Approximate values from a learned model for possibly hypothetical materials (not first-principles results).

With ML-DFT-HSE06, we obtain for monoclinic RuSeO (P21/c, #14) a volume of 14.0 Å³/atom.

Calculations on tetragonal Ti5CrBi2 (I4/mmm, #139) with ML-DFT-r2SCAN yield a volume of 18.5 Å³/atom.

With ML-DFT-r2SCAN, we obtain for monoclinic GaFeSbTeSe3 (P21/c, #14) a volume of 27.2 Å³/atom.

Calculations on Sr2CuPd3 (Fmmm) with ML-DFT-r2SCAN yield a volume of 21.8 Å³/atom.

Calculations on triclinic Lu4Al4O11 (P1, #1) with ML-DFT-r2SCAN yield a volume of 10.4 Å³/atom.

Calculations on rhombohedral Li2Mg6Zn3Cd9 (R-3m, #166) with ML-DFT-r2SCAN yield a volume of 19.4 Å³/atom.

With ML-DFT-r2SCAN, we obtain for monoclinic LaCu3Si2 (C2/m, #12) a volume of 16.3 Å³/atom.

With ML-r2SCAN+rVV10, we obtain for Tm2W3O10(TeO3)2 (C2/c) a volume of 12.7 Å³/atom.

Calculations on cubic Sr2MnWO6 (Fm-3m, #225) with ML-r2SCAN+U yield a volume of 13.0 Å³/atom.

Calculations on tetragonal Mg8Hg16Be7ZnS32 (I-42m, #121) with ML-HSEsol yield a volume of 21.4 Å³/atom.

With ML-r2SCAN+D4, we obtain for rhombohedral ScSbS3 (R3m, #160) a volume of 23.0 Å³/atom.

With ML-DFT-r2SCAN, we obtain for orthorhombic Cs3WO4F (Pnma, #62) a volume of 24.5 Å³/atom.